Machine-learning estimates, not calculations

| Formula | Method | Work of separation W$_{sep}$ [J/m^2] |
|---|---|---|
| PdGe(101) [Pnma]/TaSi$_{2}$(0001) [P6$_{4}$22] | ML-r2SCAN+rVV10 | 3.09 |
| Nb$_{2}$Se(001) [C2/m]/Rh(100) [Fm-3m] | ML-r2SCAN+rVV10 | 2.82 |